Estimates for ideal, clean interfaces

At the ML-r²SCAN+rVV10 level, hexagonal La (0001) deposited on cubic Li<sub>2</sub>Se (111) (remark: this method failed a lab check: work of separation) shows an interface separation energy of 0.64 J/m2. According to ML-r²SCAN+rVV10, α-Ga (111) deposited on tetragonal Ba<sub>2</sub>SnO<sub>4</sub> (001) (remark: this method failed a lab check: work of separation) has an interface separation energy of 1.12 J/m2. According to ML-r²SCAN+rVV10, orthorhombic BaPd (010) deposited on hexagonal NbSe<sub>2</sub> (0001) has an interface separation energy of 1.43 J/m2. At the ML-r²SCAN+rVV10 level, I4/mmm Pt2Si(101) on I4/mcm Nb5Si3(110) shows an interface separation energy of 4.13 J/m2. According to ML-r²SCAN+rVV10, tetragonal MnPd (101) deposited on tetragonal Hf<sub>3</sub>Te<sub>2</sub> (001) has an interface separation energy of 1.03 J/m2. According to ML-r²SCAN+rVV10, bcc K (111) deposited on hexagonal Ti (0001) has an interface separation energy of 0.91 J/m2. According to ML-r²SCAN+rVV10, scheelite-type SrZnF<sub>4</sub> (001) deposited on hexagonal GaN (10-10) has an interface separation energy of 1.37 J/m2. At the ML-r²SCAN+rVV10 level, cubic TbHg (111) deposited on cubic Ar (111) (remark: this method failed a lab check: work of separation) shows an interface separation energy of 0.25 J/m2. At the ML-r²SCAN+rVV10 level, monoclinic TaTe<sub>2</sub> (20-1) deposited on trigonal TiTe<sub>2</sub> (0001) shows an interface separation energy of 0.36 J/m2. According to ML-r²SCAN+rVV10, Pmmn CuTe(001) on I41md TaP(001) has an interface separation energy of 2.35 J/m2. According to ML-r²SCAN+rVV10, orthorhombic LaGaO<sub>3</sub> (001) deposited on cubic CsBr (110) has an interface separation energy of 0.48 J/m2. At the ML-r²SCAN+rVV10 level, hexagonal Ti<sub>5</sub>Si<sub>3</sub> (10-11) deposited on orthorhombic ScSi (010) shows an interface separation energy of 2.83 J/m2. At the ML-r²SCAN+rVV10 level, rhombohedral NdAlO<sub>3</sub> (0001) deposited on cubic HfO<sub>2</sub> (111) shows an interface separation energy of 1.34 J/m2. At the ML-r²SCAN+rVV10 level, L12 NbIr<sub>3</sub> (100) deposited on B<sub>27</sub>-TiB (210) shows an interface separation energy of 5.2 J/m2. At the ML-r²SCAN+rVV10 level, cubic K<sub>2</sub>O (111) deposited on cubic MgAl<sub>2</sub>O<sub>4</sub> (100) shows an interface separation energy of 1.08 J/m2. According to ML-r²SCAN+rVV10, cubic TiRu (110) deposited on CrB-type NiB (010) has an interface separation energy of 4.34 J/m2.